Estimated by a model fitted to DFT

cubic LuRh2(111) deposited on cubic Mg2Ge(111) was studied in estimated r2SCAN+rVV10 (remark: this method failed a lab check: work of separation), where its work of separation per unit area equals 2.34 J m⁻².

Within estimated r2SCAN+rVV10, Pm-3m SrTiO3(100) on Pnma Ba3GeO(010) is found to have a work of separation per unit area of 1.64 J m⁻².

Fm-3m LaMg3(100) on Pm-3n Mo3Ge(100) was studied in estimated r2SCAN+rVV10, where its work of separation per unit area equals 2.72 J m⁻².

orthorhombic HfSi(110) deposited on cubic GaP(110) was studied in estimated r2SCAN+rVV10 (remark: this method failed a lab check: work of separation), where its work of separation per unit area equals 1.7 J m⁻².